Read every value below as a machine-learned estimate of what the stated method would give, not as a calculation or measurement. Some random noise has been added.

Applied to the nearest-neighbour configuration of Be on a host lattice site and the vanadium interstitial in Si (remark: all defects neutral), ML-estimated HSE06 gives the defect-pair binding energy as about 2.31 eV.
For the vacancy-dopant cluster P2SiV in germanium, ML-estimated HSE06 gives the vacancy-dopant cluster binding energy (amount by which the neutral cluster lies below all its isolated neutral parts) as about 2.7 eV.
Method: ML-estimated HSE06; property: neutral-pair binding energy; structure: one Mg atom in place of a host Ge atom as a nearest neighbour of Cr at an interstitial site in germanium; value: 1.90 eV.
With exchange and correlation described by ML-estimated HSE06, the binding energy (energy released when two neutral defects form a neutral pair) for the Fe interstitial and a single Sn atom replacing Si side by side in SiGe (F-43m) is 0.0 eV.
Q: What is the ML-estimated HSE06 pair binding energy (neutral charge states, negative if unbound) for the nearest-neighbour pair of a single Al atom replacing Ge and Re occupying one Ge site in SiGe, ordered as zinc blende (the real alloy is random)? A: 0.50 eV.
Note that the ML-estimated HSE06 interstitial trapping energy (energy before capture minus energy after, neutral charge states throughout) for the dopant-decorated vacancy Bi3V in germanium after capturing the Ag interstitial is 1.4 eV.
Within the ML-estimated HSE06 approximation, the defect binding energy (pair and separate parts all uncharged, positive means bound) for an extra Au atom between lattice sites adjacent to N substituting for Ge in germanium takes the value 1.7 eV.
ML-estimated HSE06 puts the defect binding energy (pair and separate parts all uncharged, positive means bound) for silicon containing a substitutional Na atom and substitutional Mg on the Si site as nearest neighbours at 2.3 eV.
As for a complex of Sn at a site normally held by Si and Na at a site normally held by Si at nearest-neighbour separation in Si, the defect binding energy (pair and separate parts all uncharged, positive means bound) with ML-estimated HSE06 comes out at about 0.82 eV.
We consider an interstitial Pt atom immediately neighbouring the C_i defect in SiGe, ordered as zinc blende (the real alloy is random), for which the ML-estimated HSE06 pair binding energy (neutral charge states, negative if unbound) is 1.2 eV.
The binding energy (energy released when two neutral defects form a neutral pair) for one Cr atom in an interstitial position paired with the Ag-on-Si substitution at nearest-neighbour distance in silicon, according to ML-estimated HSE06, is 2.10 eV.
When the nearest-neighbour configuration of substitutional B and Hf at a site normally held by Si in silicon (remark: all defects neutral) is treated with ML-estimated HSE06, the defect-pair binding energy is 1.1 eV.
